Surrogate-model predictions (not simulated directly)

According to ML-DFT-HSE06, monoclinic Tm6BaSi7O24 [No. 11] (remark: 4f levels left out) has an estimated E_g of 6.62 eV.
At the ML-DFT-HSE06 level, rhombohedral MnTaYb2Rb2S8 [No. 166] shows an estimated E_g of 0.00 eV.
At the ML-DFT-HSE06 level, triclinic Zn8SiTeSe3S5 [No. 1] shows an estimated E_g of 1.96 eV.
At the ML-DFT-HSE06 level, tetragonal Zr3Se2S4 [No. 115] shows an estimated E_g of 0.71 eV.